{"formula": "Na4Li3Mo3O12Br", "sg": "P-43n", "xc": "ML-DFT (r2SCAN)", "bulk modulus [GPa]": 30.4}